Estimates, from a fitted model

# ML-estimated bulk modulus [GPa]; ML-estimated Debye temperature [kelvins]; ML-estimated heat of formation [eV atom⁻¹]; ML-estimated volume per atom [Å³]; ML-estimated thermal conductivity [W/(m K)]
KNdSiO4 | 87 440 -3.3 14.1 1.84
Cr1 K3 P3 | 21.3 240 -0.56 28 1.70
O6 Sr2 Te1 Y1 | 139 470 -2.9 14.0 2.64
Fe11 Gd1 O1 | 138 380 -0.24 13.0 12.9
Cu1 Gd1 O3 | 158 420 -2.3 11.3 6.0
Cu1 Er1 O4 P1 (Pnma, orthorhombic) | 104 400 -2.7 12.6 2.03
Pd3 Rh2 | 216 370 0.03 14.3 81
Cs4SrTi2O7 | 46.8 240 -2.7 21 0.85
TbNbSb | 93 230 -0.78 23 9.2
P2 S3 (P2_1/c, monoclinic) | 14.3 230 -0.25 23 2.90
Cr4 N1 | 224 560 -0.22 10.8 8.9
K2PdBr6 | 16.2 140 -1.1 30 0.78
Mg6Nb2Cr3N3O23 | 96 490 -2.3 11.7 2.05
Al2In | 63 250 0.04 19.8 137
Gd0.85Y0.15 | 37.2 180 -0.09 33 6.9
HoFe10.4Mo1.6 | 160 390 -0.01 13.2 9.4
Cd1 Cl1 | 23.1 160 -1.0 26 1.27
Hf3 Ni1 Rh2 S13 Sr3 | 62 270 -1.5 21 1.07
Ir2 Mn1 O4 | 203 340 -1.2 11.7 10.3
Sr0.05Ba0.95O (Fm-3m, cubic) | 75 290 -2.9 21 1.55
Eu2 F12 Ti1 Tl2 | 40.1 230 -3.4 15.7 1.11
As4 O13 Y2 | 132 520 -2.3 12.2 7.2
Ca1 Mg2 Si2 (I4/mmm, tetragonal) | 56 470 -0.37 21 7.4
Bi1 La2 O10 Rb1 Ta2 | 99 340 -3.0 15.1 1.12